# Values estimated by a neural network

Ca17Ag3Sn4Pd12Pt2 (space group P4/mmm) by ML-r2SCAN meta-GGA => B_0 60 GPa
Mo2Ta4Nb (space group P-1) by ML-r2SCAN meta-GGA => B_0 218 GPa
ScZr2Cu3Al3 (space group Amm2) by ML-r2SCAN meta-GGA => B_0 122 GPa
Ru2AgGe (space group P2_1) by ML-r2SCAN meta-GGA => B_0 188 GPa
Nb3Re2SiB3 (space group R-3m) by ML-r2SCAN meta-GGA => B_0 282 GPa
Th2Ag5Al5 (space group Pmmm) by ML-r2SCAN meta-GGA => B_0 105 GPa
Y5Co3AgIr5W2 (space group P-3m1) by ML-r2SCAN meta-GGA => B_0 156 GPa
BaMnRuIr2 (space group I-4m2) by ML-r2SCAN meta-GGA => B_0 109 GPa
YIn9Al2 (space group Imm2) by ML-r2SCAN meta-GGA => B_0 50.9 GPa
GaTi3O6 (space group I-4m2) by ML-r2SCAN+U => B_0 171 GPa
La4Ge3Ir10O32 (space group I4/m) by ML-r2SCAN meta-GGA => B_0 194 GPa
AuPtAl (space group P-62m) by ML-r2SCAN meta-GGA => B_0 176 GPa